Estimated by a model fitted to DFT

* fluorite CeO2, As_Ce-Cr_i complex: ML-predicted HSE06 binding energy (positive if they attract) (between neutral defects) 2.35 eV
* α-quartz SiO2 (P3221), Cu_i defect paired with an extra Be atom between lattice sites at nearest-neighbour distance: estimated HSE06 binding energy with pair and constituents neutral 1.27 eV
* wurtzite GaN, In_Ga substitutional defect directly beside the Ni_Ga substitutional defect: ML-predicted HSE06 neutral binding energy 0.03 eV
* w-AlN, Mn_Al-Y_Al complex: ML-estimated HSE06 (remark: shallow levels aren't counted) +1/0 thermodynamic level (from VBM) 1.33 eV
* zircon-type ZrSiO4, As substituting for Zr with substitutional As on the Si site as its nearest neighbour: ML-estimated HSE06 (remark: shallow levels aren't counted) ε(0/-2) − E_V 4.7 eV
* HfZrO4 (Pc), substitutional Sc on the Hf site and Fe substituting for Zr on neighbouring sites, an ordered alloy: ML-estimated HSE06 binding energy associated with Fe_Zr(-2) + Sc_Hf(-1) → Fe_Zr–Sc_Hf(-3) -0.21 eV
* beta-Si3N4, In atom occupying a Si site next to Y substituting for Si: surrogate HSE06 binding energy (positive if they attract) (In_Si(0) + Y_Si(0) → In_Si–Y_Si(0)) 0.42 eV
* Cu2O (Pn-3m), +2 state of Ag_i, cuprite: surrogate r2SCAN diffusion barrier 0.41 eV
* m-HfO2, As on O's site next to interstitial F: ML-HSE06 (remark: shallow levels aren't counted) transition level for +6/+4 relative to the VBM 1 eV
* SiC (F-43m), substitutional In on the Si sublattice diffusing with a Si vacancy [-2], 3C: estimated HSE06 activation energy for migration 4.07 eV
* BAs, O in interstitial configuration, q = -2, zinc-blende: ML-estimated HSE06 activation energy for migration 1.79 eV
* hexagonal BN, S_N-Sn_B complex: estimated HSE06 binding energy of the complex formed via S_N(+1) + Sn_B(+1) → S_N–Sn_B(+2) -1.3 eV